cubic NdCd9Cu7Ag (F-43m, no. 216); ML-r2SCAN+rVV10; E_form -0.08 eV per atom
orthorhombic MgCa3 (Cmcm, no. 63); ML-r2SCAN; bulk modulus B_0 20.5 GPa